{"compound": "Ti4NiPd", "space_group": "P4/mmm", "system": "(001) surface", "method": "ML-r2SCAN", "average surface stress (fxx + fyy)/2 (positive in tension) [N/m]": 2.18}
{"compound": "Ca(BF4)2(001) surface", "space_group": "Fddd", "method": "ML-r2SCAN", "average surface stress (fxx + fyy)/2 (positive in tension) [N/m]": 0.34}
{"compound": "Mg2Pd2Al(310) surface", "space_group": "P4/mbm", "method": "ML-r2SCAN", "average surface stress (fxx + fyy)/2 (positive in tension) [N/m]": 1.04}
{"compound": "SnLaK3(0001) surface", "space_group": "R-3c", "method": "ML-r2SCAN+rVV10", "average surface stress (fxx + fyy)/2 (positive in tension) [N/m]": 0.18}